S on O's site in Ag2SeO3 in P21/c was studied in ML-r2SCAN with HSE06 band edges (remark: further charges may be stable), where its (+/0) level's depth below the conduction band minimum equals 2.72 eV.